Estimated by a model fitted to DFT

Within ML-estimated r2SCAN+rVV10, the rhombohedral NiS (11-20)/tetragonal Ti₅Te₄ (110) interface is found to have an ideal work of separation (W_sep) of 1.1 J/m^2. Within ML-estimated r2SCAN+rVV10, the rhombohedral BaSiF₆ (11-20)/triclinic In₄Sn₃O₁₂ (001) interface is found to have an ideal work of separation (W_sep) of 0.4 J/m^2. Within ML-estimated r2SCAN+rVV10, the zinc-blende BeTe (100)/monoclinic ZrSe₃ (001) interface is found to have an ideal work of separation (W_sep) of 0.4 J/m^2. Within ML-estimated r2SCAN+rVV10, the perovskite Ti₃AlC (100)/rhombohedral PdCoO₂ (01-12) interface is found to have an ideal work of separation (W_sep) of 3.6 J/m^2. Within ML-estimated r2SCAN+rVV10, I4/mmm In(001) on Fm-3m Rb2Se(110) (remark: this method failed a lab check: work of separation) is found to have an ideal work of separation (W_sep) of 0.6 J/m^2. Within ML-estimated r2SCAN+rVV10, CuPd(110) on ZrSi(111) (FeB structure) (remark: this method has passed no lab check, and failed one on pairs that react) is found to have a separation work of 3.4 J/m^2. Within ML-estimated r2SCAN+rVV10, the cubic CoSi (110)/hexagonal Nb₂GaC (10-10) interface is found to have an ideal work of separation (W_sep) of 2.7 J/m^2. the α-Ti₂Se (100)/hexagonal Cd (0001) interface was studied in ML-estimated r2SCAN+rVV10, where its ideal work of separation (W_sep) equals 1.8 J/m^2. the B2 TbMg (100)/orthorhombic MgGeN₂ (100) interface was studied in ML-estimated r2SCAN+rVV10 (remark: this method failed a lab check: work of separation), where its ideal work of separation (W_sep) equals 2.8 J/m^2. Within ML-estimated r2SCAN+rVV10, the cubic ZrRu (110)/tetragonal Zr₂Si (001) interface is found to have an ideal work of separation (W_sep) of 3.6 J/m^2. the hexagonal TiB₂ (10-11)/hexagonal WB₂ (0001) interface was studied in ML-estimated r2SCAN+rVV10, where its ideal work of separation (W_sep) equals 5.3 J/m^2. Within ML-estimated r2SCAN+rVV10, the cubic TaN (100)/monoclinic SrGeO₃ (10-1) interface (remark: this method failed a lab check: work of separation) is found to have an ideal work of separation (W_sep) of 1.1 J/m^2. Within ML-estimated r2SCAN+rVV10, the B2 HoMg (110)/cubic ScS (100) interface is found to have an ideal work of separation (W_sep) of 1.4 J/m^2. the tetragonal Ba₂Nb₅O₉ (001)/cubic KBr (100) interface was studied in ML-estimated r2SCAN+rVV10 (remark: this method failed a lab check: work of separation), where its ideal work of separation (W_sep) equals 0.4 J/m^2. Within ML-estimated r2SCAN+rVV10, the fcc Cu (110)/cubic SrSe (100) interface (remark: this method failed a lab check: work of separation) is found to have an ideal work of separation (W_sep) of 1 J/m^2. Within ML-estimated r2SCAN+rVV10, TiN (001) on top of β-NaFeO2-structured LiGaO₂ (100) (remark: this method failed a lab check: a work of adhesion's change between two substrates) is found to have a separation work of 1.7 J/m^2.